HfGe₂ (010) contact on KBr (100); ML-r²SCAN+rVV10 with HSE06 band edges (remark: this method failed a lab check); n-type Schottky barrier 1.1 eV
Al₁₄Sn₇PtO₃₉ (space group Cc, monoclinic), temperature: 300; ML-r2SCAN; isotopically pure average lattice thermal conductivity at 300 K (r2SCAN, BTE) 11 W m⁻¹ K⁻¹
Zn₂InSi₅Ag₄ (space group Pmm2, orthorhombic); ML-r2SCAN; ω_p 4.7 eV
PbTiO₃/SrZrO₃ grown on SrZrO₃(001); an ML model of a dielectric-dependent hybrid+SOC (remark: this method failed a lab check); valence band offset of PbTiO₃ with respect to SrZrO₃ 1.5 eV